# Learned estimates of DFT results for known or invented materials

At the ML-r2SCAN with HSE06 band edges level, ZrNi₂Si₂ in contact with InAlAs₂(001) (remark: this method failed a lab check) shows an Ec − EF at the interface of 0.62 eV.